ML-r2SCAN+rVV10 gives a bilayer of Re₃Se₄Cl (remark: this method failed a lab check) a work of separation of 0.339 J/m2.